Estimated by a model fitted to DFT

- fcc Pd (100)/hexagonal K<sub>3</sub>Bi (10-10) interface: estimated r2SCAN+rVV10 (remark: this method failed a lab check: work of separation) work of separation W<sub>sep</sub> 1.43 J m⁻²
- Pm-3m Cu3Au(100) on Fm-3m Rh(110): estimated r2SCAN+rVV10 work of separation W<sub>sep</sub> 4.33 J m⁻²
- Pm-3m LaSn3(100) on Pm-3m RbAu(110): estimated r2SCAN+rVV10 (remark: this method failed a lab check: work of separation) work of separation W<sub>sep</sub> 0.83 J m⁻²
- Fm-3m Au(111) on I4/mcm CuAl2(101): estimated r2SCAN+rVV10 work of separation W<sub>sep</sub> 2.7 J m⁻²
- trigonal Ta<sub>2</sub>C (10-10)/cubic Co<sub>2</sub>MnSi (111) interface: estimated r2SCAN+rVV10 work of separation W<sub>sep</sub> 5.17 J m⁻²
- stannite Cu<sub>2</sub>CdGeTe<sub>4</sub> (001)/tetragonal BaTiO<sub>3</sub> (100) interface: estimated r2SCAN+rVV10 work of separation W<sub>sep</sub> 0.5 J m⁻²
- orthorhombic TiGe<sub>2</sub> (111)/δ-Ni<sub>2</sub>Si (001) interface: estimated r2SCAN+rVV10 work of separation W<sub>sep</sub> 2.89 J m⁻²
- Fm-3m RbCl(110) on R-3c FeBO3(10-11): estimated r2SCAN+rVV10 work of separation W<sub>sep</sub> 0.48 J m⁻²